orthorhombic C7H3NO4Zn (space group Pna2_1, orthorhombic), neutral zinc vacancy defect (v_Zn), Zn-rich / ML-r2SCAN / change in net magnetisation 1.26 Bohr magnetons
Co4Ge3 (space group Im-3m) / ML-r2SCAN / magnitude of the spin polarisation of the Fermi-level density of states 14.3 %
monoclinic Rh3Ru2Zn5La3 (space group Cm, monoclinic) / ML-r2SCAN / ε_2 at 633 nm 24.7
Sr3Al2Ge3 (space group Cmcm) / ML-r2SCAN / imaginary part of the interband dielectric function at 1.5 eV 13.1
Cs4KLiFe2F12 (space group R-3m) / ML-r2SCAN+U / largest frequency gap in the phonon band structure 65 cm⁻¹
monoclinic IrGaLa2O6 (space group P2_1/c, monoclinic) / ML-r2SCAN / energy offset of the next same-spin conduction band 0.02 eV
YAuV2O8 (space group I-4m2) / ML-r2SCAN / Fröhlich coupling constant α for holes 4.5
tetragonal Ni2BeSiP (space group I4mm, tetragonal) / ML-r2SCAN / bulk modulus of elasticity 159 GPa
rhombohedral Ga3Pt3Ta (space group R-3m, rhombohedral) / ML-r2SCAN / ρ_calc 13.9 g/cm3
tetragonal MoAu2HfSr (space group I-4m2, tetragonal) / ML-r2SCAN / cell volume per atom 22.3 Å³ per atom
orthorhombic Sn3Ni4Ta2Hf5P2 (space group Pbam, orthorhombic) / ML-r2SCAN / atomisation energy per atom including spin-orbit effects 5.65 eV atom⁻¹
orthorhombic Sn3PaSb2As2 (space group Pmmn, orthorhombic) / ML-r2SCAN+rVV10 / R at λ = 450 nm 62.7 %
orthorhombic Ca2Cs3Br4Cl3 (space group Fmm2, orthorhombic) / ML-r2SCAN+rVV10 / speed of sound (longitudinal) 3.15 km/s
orthorhombic AgLuPbS3 (space group Cmcm, orthorhombic) / ML-r2SCAN / atomization energy per atom 4.30 eV atom⁻¹
monoclinic C13H16FNpO (space group P2_1, monoclinic) / ML-r2SCAN+rVV10 shifted to the HSE06 gap / energy at which direct absorption first reaches 1 per micrometre 3.65 eV
TaMn3Ga2Sn5C3 (space group P3m1) / ML-r2SCAN / spectral width of the hyperbolic regime 0.006 eV
trigonal TiHfC (space group P3m1, trigonal) / ML-r2SCAN / real permittivity ε′ at 633 nm 3.1
orthorhombic P4N3F11 (space group Cmme, orthorhombic) / ML-r2SCAN + spin-orbit coupling / valence-band spin-splitting constant 0.0000 eV Å
cubic Bi6Rh7La4 (space group Im-3m, cubic) / ML-r2SCAN / mean ε2 over 800–2500 nm (interband only, no Drude term) 35.8
triclinic C14H15AlBI4FO2 (space group P-1, triclinic) / ML-r2SCAN + spin-orbit coupling / r2SCAN band gap with spin-orbit coupling 2.66 eV
tetragonal Si2Ni2Al (space group P-4m2, tetragonal) / ML-r2SCAN / R at λ = 650 nm 42.6 %
Immm LiC(011) on P4/nmm TmOI(001) / ML-r2SCAN+rVV10 with HSE06 band edges (remark: 4f levels left out) / band offset CBM(LiC) − CBM(TmOI) 1.16 eV
Mg2CdBe2Te5 (space group I-4m2) / ML-r2SCAN shifted to the HSE06 gap / energy at which direct absorption first reaches 1 per micrometre 3.00 eV
orthorhombic Zr3Au3La (space group Pmmn, orthorhombic) / ML-r2SCAN / R at λ = 633 nm 55.3 %